Approximate values from a learned model (not simulated directly)

[ML-HSE] monoclinic Li2BeF4 (lithium tetrafluoroberyllate) (#14): electronic permittivity = 1.9
[ML-PBE0] triclinic C13H9NO4 (#2): electronic permittivity = 3.0
[ML-HSE] orthorhombic Cr5Bi14P2O41 (#60): electronic permittivity = 5.4
[ML-HSE06+D3] orthorhombic Hf2ZrNi4Bi2Sb2 (#74): electronic permittivity = 18
[ML-r²SCAN] rhombohedral AcGaO3 (#161): electronic permittivity = 4.5
[ML-HSE06, on the structure from r2SCAN] cubic NiRe2O8 (nickel(II) perrhenate) (#229): electronic permittivity in HSE06 = 2.7
[ML-HSE] hexagonal Sc3AlC2OF2 (#186): electronic permittivity = 6.0
[ML-r2SCAN+U and HSE06] triclinic Zn2Co3RhO8 (#1): electronic permittivity = 5.7
[ML-r²SCAN] La2CaGeO6 (R-3): electronic permittivity = 4.2
[ML-r2SCAN and HSE06] orthorhombic Bi2MgS4 (#62): electronic permittivity = 8
[ML-r²SCAN] Na3KO2 (Pnma): electronic permittivity = 2.9
[ML-HSE] tetragonal Cs2Ce(PO4)2 (#141): electronic permittivity = 3.0